Surrogate-model predictions

| formula | method | remark | work of separation [J/m²] |
|---|---|---|---|
| Ag (111) on top of rutile-type GeO2 (110) | surrogate r2SCAN+rVV10 | this method failed a lab check: a work of adhesion's change between two substrates | 0.86 |
| film of MAX-phase Ti2AlN (0001) on orthorhombic GeS (100) | surrogate r2SCAN+rVV10 | this method failed a lab check: work of separation | 2.87 |
| film of hexagonal Hf3Al3C5 (0001) on tetragonal GeO2 (100) | surrogate r2SCAN+rVV10 | this method failed a lab check: work of separation | 3.13 |
| Y (0001) on top of baddeleyite-type HfO2 (111) | surrogate r2SCAN+rVV10 | this method failed a lab check: a work of adhesion's change between two substrates | 1.96 |
| film of tetragonal Nb3Si2 (100) on body-centered tetragonal In (101) | surrogate r2SCAN+rVV10 | - | 2.35 |
| film of cubic ZrMo2 (111) on hexagonal Hf (0001) | surrogate r2SCAN+rVV10 | - | 5.72 |
| Pm-3m CsBr(110) on I4/mmm CsAuCl3(112) | surrogate r2SCAN+rVV10 | - | 0.19 |
| film of tetragonal Hf3Ge2 (110) on tetragonal TiGa3 (112) | surrogate r2SCAN+rVV10 | - | 3.15 |
| film of β-CdUO4 (010) on tetragonal RuIn3 (001) | surrogate r2SCAN+rVV10 | - | 0.92 |
| film of L12 CuAu3 (100) on hexagonal Cr2AlC (0001) | surrogate r2SCAN+rVV10 | - | 3.86 |
| film of cubic Rb2Se (110) on monoclinic Cu2GeSe3 (010) | surrogate r2SCAN+rVV10 | - | 0.64 |
| film of cubic Ca (111) on rhombohedral RbNdSe2 (0001) | surrogate r2SCAN+rVV10 | this method failed a lab check: work of separation | 0.22 |